# Approximate values from a learned model for possibly hypothetical materials (not calculations)

When a (011)-oriented surface of orthorhombic ZrMoRe₂N₆ [Cmcm] is calculated with ML-r2SCAN, the surface energy is 2.22 J/m².

When cubic TmMg (110)/stannite Cu₂CdGeTe₄ (110) is calculated with ML-r²SCAN+rVV10 (remark: this method failed a lab check), the work of separation is 2.06 J/m².

When amorphous Si49Bi18Se26Te7 is calculated with ML-r2SCAN (remark: a learned potential made the glass), the static dielectric constant is 14.6.

We ran ML-r²SCAN+U on Ag15AuGa8B8O32 [I-4] (at 300 K) and found that its isotopically pure lattice thermal conductivity is 0.93 W/(m K).

When triclinic AgAu₂F₈ [P-1] is calculated with ML-r²SCAN+U+rVV10, the shear modulus is 11.9 GPa.

We ran ML-r2SCAN on trigonal EuMg₂As₂ [P-3m1] and found that its shear modulus is 42.3 GPa.

When a dilute Se solute in Hf [P63/mmc] is calculated with ML-r2SCAN, the heat of solution from its element is -0.31 eV.

When a (001)-oriented surface of orthorhombic K₂BeS₂ [Ibam] is calculated with ML-r²SCAN+rVV10, the surface energy is 0.37 J/m².

When a vacant oxygen site in orthorhombic PtSnO₄ [P2₁2₁2] is calculated with ML-HSE06 (remark: further charges may be stable), the transition level above valence band (+1/0) is 0.86 eV.

We ran ML-r²SCAN+rVV10 with HSE06 band edges on Fm-3m NdTe(100) on Pnma SrY2O4(001) (remark: this method failed a lab check; 4f levels left out) and found that its electron barrier is 0.86 eV.

When cubic AlTaTc₂ [Fm-3m] is calculated with ML-PBEsol, the resistivity at 300 K is 16.9 μΩ cm.

We ran an ML model of the bands' velocities (r²SCAN, with PBEsol's spin-orbit correction) on Hf10In3Bi3 [C222] and found that its plasma energy in r2SCAN is 2.49 eV.

We ran ML-r²SCAN+U on triclinic Mn₂HfGe₄O₁₂ [P-1] and found that its mean electron mass is 0.39 electron masses.

We ran ML-r²SCAN with HSE06 band edges on Pm on H's site in C8H8O6Zn [C2/c] (in the growth that favours it most) (remark: further charges may be stable) and found that its formation energy with Fermi level in mid gap is 3.68 eV.

We ran ML-r²SCAN+rVV10 with HSE06 band edges on the cubic Rb₂S (111)/cubic BaO (100) interface and found that its valence offset (film less substrate) is 0.00 eV.

When tetragonal MoSi₂ (101) on marcasite-type OsSb₂ (101) is calculated with ML-r²SCAN+rVV10 with HSE06 band edges (remark: this method failed a lab check), the electron barrier is 0.37 eV.

We ran ML-r²SCAN with HSE06 band edges on Cu₂As/AlSb (110) (remark: this method failed a lab check) and found that its electron barrier is 0.99 eV.

When TiNi4Pt7O20 [P213] is calculated with ML-r²SCAN+rVV10, the energy of formation is -1.05 eV per atom.

When hexagonal Cr₂AlC (0001)/monoclinic Ga₄GeO₈ (20-1) is calculated with ML-r²SCAN+rVV10 (remark: this method failed a lab check), the work of separation is 2.11 J/m².

We ran ML-r2SCAN on hexagonal AlCu₃O₆ [P6/mmm] and found that its energy of formation is -1.09 eV per atom.

We ran ML-r2SCAN on Zr₃Si₂/Ga₂AsSb (110) and found that its interface energy is 0.50 J/m².

We ran ML-r²SCAN+rVV10 with HSE06 band edges on C2/c Cu6Sn5(100) on Fm-3m Li2Te(110) (remark: this method failed a lab check) and found that its electron barrier is 1.44 eV.

We ran ML-r²SCAN+rVV10 with HSE06 band edges on Fm-3m TaC(100) on P63/mmc InGaO3(0001) (remark: this method failed a lab check) and found that its electron barrier is -0.27 eV.

When amorphous Sn79Ge21 oxide is calculated with ML-r²SCAN+rVV10 (remark: a learned potential made the glass), the Young's modulus is 113 GPa.

When hexagonal La₃AuSiS₇ [P6₃] is calculated with ML-r²SCANh, the energy of formation is -1.91 eV per atom.

We ran ML-r2SCAN on monoclinic Na₂TiO₃ [C2/c] and found that its energy of formation is -2.66 eV per atom.

We ran an ML model of the study of adsorption in HSE06 (starting from r²SCAN's structures) on a (110)-oriented surface of cubic Pa₃As₄ [I-43d] and found that its adsorption energy of H by HSE06 is -0.67 eV.

When a vacant hydrogen site in orthorhombic RbGaH₄ [Pnma] is calculated with ML-DD-RSH-CAM (remark: further charges may be stable), the transition level above valence band (+1/0) is 5.30 eV.

When triclinic Na₄Ca₂TaVAs₆ [P-1] is calculated with ML-r2SCAN, the electronic permittivity by r2SCAN is 9.2.

When monoclinic Ba₃NbO₆ [C2/m] is calculated with ML-HSE06, the predicted band gap is 0.05 eV.

When the (010) surface of Sc4Pu3Sn [Cmmm] is calculated with ML-RPBE, the adsorption energy of S by RPBE is -3.30 eV.

We ran ML-r2SCAN on trigonal LuCdCo₃Si₂Ru₉ [P3m1] and found that its predicted band gap is 0.00 eV.